## SiGe(110)/Pt₂Si interface
ML-r2SCAN with HSE06 band edges results
remark: this method failed a lab check
barrier height Φ_Bn: 0.82 eV

## Cu₃Be₈Al intermetallic (#160)
ML-DFT-r2SCAN results
predicted E_gap: 0.00 eV

## cesium barium niobium oxide Cs₂BaNb₂O₇ (#166)
ML-DFT-r2SCAN results
hole eff. mass: 3.3 m0

## barium strontium germanide BaSrGe (#216)
ML-DFT-r2SCAN results
hole eff. mass: 1.30 m0

## R-3m SrZrN2(10-14) on F-43m BAs(110)
ML-r2SCAN+rVV10 with HSE06 band edges results
E_v(SrZrN₂) - E_v(BAs): 0.40 eV

## AcAgBi₂BrF₁₀ (#2)
ML-DFT-r2SCAN results
CBM effective mass: 16.3 m0

## amorphous W–Nb–Fe–Mo (55 at.% W, 23 at.% Nb, 14 at.% Fe and 8 at.% Mo)
ML-DFT-r2SCAN results
remark: a learned potential made the glass; the modulus is about 15% above a fully relaxed glass's
Young modulus: 176 GPa

## wurtz-stannite AgCd₂GaS₄, point defect Fe_Ga
ML-DFT-HSE06 results
remark: further charges may be stable
(-/0) CTL above the VBM: 1.43 eV

## K₀.₅Na₀.₅TaO₃/Sr₀.₅Ca₀.₅HfO₃ heterojunction, strained to PrScO₃ (001)
an ML model of a dielectric-dependent hybrid+SOC results
remark: this method failed a lab check
E_c(Sr₀.₅Ca₀.₅HfO₃) - E_c(K₀.₅Na₀.₅TaO₃): 2.34 eV

## amorphous Ta–C–N (31 at.% Ta, 56 at.% C and 13 at.% N, mass density 2.682 g cm⁻³)
ML-r2SCAN+rVV10 results
remark: a learned potential made the glass
Young modulus: 301 GPa

## Cs₆Na₃BSb₄(101̄2) (#194), from the bulk band edges
ML-r2SCAN+rVV10 results
VBM depth below vacuum: 2.34 eV

## CuAu(101)/NaTaO₃(120) stack
ML-r2SCAN+rVV10 with HSE06 band edges results
barrier height Φ_Bn: 0.38 eV

## sodium lanthanum actinium sulfide Na₃LaAc₂S₆ (#12)
ML-DFT-r2SCAN results
electronic contribution to the dielectric constant from r2SCAN: 4.56

## strontium gold fluoride SrAu₂F₈ (#82)
ML-DFT-r2SCAN results
enthalpy of formation: -2.07 eV per atom

## TbMnSi (Pca21)
ML-DFT-r2SCAN results
plasma energy ħω_p: 1.39 eV

## Ce₃Pt₃Bi₄ intermetallic (#220)
ML-r2SCAN+rVV10 results
predicted E_gap: 0.00 eV